{"compound": "Ca4Mg3Ga2", "space_group": "C2/m", "method": "ML-r2SCAN", "cohesive energy (E_coh) [eV atom⁻¹]": 2.3}